{"compound": "CaLa4Zn3Ge8Pt4", "space_group": "I4mm, No. 107", "method": "ML-r²SCAN", "enthalpy of formation [eV/atom]": -0.87}
{"compound": "Mg3Zr5", "space_group": "P63/mmc", "method": "ML-r²SCAN", "enthalpy of formation [eV/atom]": 0.06}